Provenance: each value below was estimated by a machine-learned model emulating the named method, and none was calculated or measured. Some random noise has been added.

If surrogate HSE06 is used for diamond cubic Si (#227) containing an interstitial Fe atom attached to a vacant site bordered by one S in substitutional positions, the resulting sequential binding energy (energy with which the preformed neutral cluster holds one further neutral interstitial) is about 3.5 eV.
Based on surrogate HSE06, the binding energy (positive if they attract) (between neutral defects) for a Nb–N defect pair (Nbᵢ–Nᵢ) in Si is estimated at 1.7 eV.
We report the surrogate HSE06 binding energy for neutral pair from neutral constituents (energy released on pairing) for the Cd_Ge-Ru_Ge complex in Ge as 0.1 eV.
We consider the complex formed when Zr at an interstitial site joins a single As3V defect in diamond cubic elemental silicon (#227), for which the surrogate HSE06 incremental binding energy (separate cluster and interstitial minus the combined complex, all neutral) is about 2.3 eV.
For the pair binding energy (positive if bound) for neutral pair from neutral constituents of Sb on Si's site next to Zn on Si's site in diamond cubic Si (Fd-3m), surrogate HSE06 yields about 1.6 eV.
Within the surrogate HSE06 approximation, the capture energy (drop in energy on adding one neutral interstitial to the neutral cluster) for an extra Mo atom between lattice sites held at the Se4V cluster in diamond cubic silicon (Fd-3m, No. 227) takes the value -0.1 eV.
The predicted stepwise interstitial binding energy for the complex formed when a single Ag interstitial joins a single BeV defect in diamond-cubic germanium (remark: all defects neutral), using surrogate HSE06, is 3.0 eV.
For the defect in diamond cubic Si (Fd-3m) made by adding one Zn atom in an interstitial position to a complex of one vacancy and three P on adjoining lattice sites, surrogate HSE06 gives the neutral-interstitial binding energy as about 4.6 eV.
Density functional theory with surrogate HSE06 puts the binding energy (positive if they attract) (between neutral defects) for Re on Si's site next to Ru on Si's site in diamond cubic Si (Fd-3m) at 1.1 eV.
Based on surrogate HSE06, the association energy (neutral pair from neutral constituents, energy cost of separating the pair) for a pair made of germanium-site boron and a vanadium interstitial in zinc blende SiGe (F$\bar{4}$3m, no. 216, ordered arrangement of the alloy atoms) is estimated at 1.0 eV.
Note on Ca on Si's site next to Cd on Si's site in diamond cubic Si (Fd-3m): complex binding energy (positive means attraction) for neutral pair from neutral constituents with surrogate HSE06 is 1.94 eV.
For a system consisting of La on Ge's site next to interstitial Fe in zinc-blende SiGe (F-43m, an ordered alloy), the surrogate HSE06 binding energy E_b (neutral defects, positive if bound) is 2.32 eV.
In the surrogate HSE06 description of the F_Si–Cu_i pair in diamond cubic elemental silicon, the binding energy (positive if they attract) (between neutral defects) is about 2.2 eV.
Within surrogate HSE06, the capture energy (drop in energy on adding one neutral interstitial to the neutral cluster) for an interstitial Ni atom added to a vacant site bordered by four Si in substitutional positions in germanium comes to 4.0 eV.
In the case of the Nb$_{i}$-Se$_{Si}$ associate in zinc blende SiGe (ordered alloy phase), the binding energy E$_{b}$ (isolated defects minus complex) for neutral defects from surrogate HSE06 is 0.82 eV.
